Approximate values: calculated results with some random noise added.

As for the Si0.5Ge0.5/Ge(001) heterojunction with an interfacial Ge or Si atom replaced by Ga (1.55×10¹⁴/cm²) (remark: the alloy is an ordered stand-in), the ΔE_seg (bulk Ge → interface) with approximate HSE06 comes out at 0.1 eV.
We consider the Sb-for-Ge substitution at plane 3, site 2 (3 Ge + 1 Si coordination) in a-Ni0.50(Si,Ge)0.50-on-Si0.5Ge0.5 contact sample 3, for which the approximate HSE06 with spin–orbit coupling segregation energy with respect to a bulk site is -0.8 eV.
Method: approximate HSE06; property: complex binding energy for neutral pair from neutral constituents (positive means attraction); structure: Ti incorporated on the Mo sublattice complexed with a H interstitial defect (Ti_Mo–H_i) in molybdenite (MoS2) (P63/mmc); value: 1.86 eV.
According to approximate PBE0, the complex binding energy for (Mg_Zn-F_i)^• formed from Mg_Zn^× + F_i^• (positive means attraction) for Mg incorporated on the Zn sublattice complexed with a F interstitial defect (Mg_Zn–F_i) in InGaZnO4 (P2/m, long-range-ordered alloy) (remark: Mg_Zn–F_i(+1) can rearrange into a lower defect; Mg_Zn–F_i can rearrange into a lower defect; the host may rearrange around Mg_Zn–F_i(+1); F_i(+1) can rearrange into a lower defect; F_i can rearrange into a lower defect) equals 0.23 eV.
Checked the approximate HSE06 complex binding energy for neutral pair from neutral constituents (positive means attraction) for Cl incorporated on the Te sublattice complexed with a vacancy on the Cd sublattice (Cl_Te–V_Cd) in cubic CdTe and got 1.91 eV.
With exchange and correlation described by approximate r2SCAN, the diffusion activation energy for vacancy-mediated Zn diffusion on the Rh sublattice in fcc Rh is 3.55 eV.
As for the interface of BaTiO3 with KTaO3, strained to KTaO3 (001) (remark: this method failed a lab check: barrier for electrons), the ΔEc (KTaO3 relative to BaTiO3) with approximate dielectric-dependent hybrid with spin–orbit coupling comes out at 0.15 eV.
The metastable transition level ε(+1/0) measured down from the CBM for Si incorporated on the Al sublattice complexed with a H interstitial defect (Si_Al–H_i) in α-Al2O3, according to approximate HSE06, is about 3.51 eV.
For manganese in titanium at 400 K, approximate r2SCAN gives the Gibbs energy of GB segregation as about -0.6 eV.
The transition level ε(+2/+1) measured from the VBM for Ga incorporated on the In sublattice complexed with Mo incorporated on the In sublattice (Ga_In–Mo_In) in bixbyite In2O3, according to approximate r2SCAN, is 2.18 eV.
We consider Ga vacancy in InGaZnO4 (P2/m, an ordered alloy) (remark: the host may rearrange around v_Ga(0); v_Ga can rearrange into a lower defect), for which the approximate HSE06 transition level ε(0/-3) measured down from the CBM is 1.02 eV.
